Estimates for ideal, clean interfaces

When NbIr3(100) (Pm-3m)/zinc cyanamide (110) (I-42d) is calculated with ML-estimated r2SCAN+rVV10 (remark: this method failed a lab check: work of separation), the ideal work of separation is 1.57 J m⁻².

When tungsten(110) (Im-3m)/boron phosphide (100) (F-43m) is calculated with ML-estimated r2SCAN+rVV10 (remark: this method failed a lab check: work of separation), the ideal work of separation is 4.32 J m⁻².

We ran ML-estimated r2SCAN+rVV10 on Zr2Ni(110) (I4/mcm)/HfW2(111) (Fd-3m) and found that its ideal work of separation is 5.66 J m⁻².

We ran ML-estimated r2SCAN+rVV10 on tungsten monoboride (001) (I4_1/amd)/barium orthoplumbate (001) (I4/mmm) (remark: this method failed a lab check: work of separation) and found that its ideal work of separation is 2.14 J m⁻².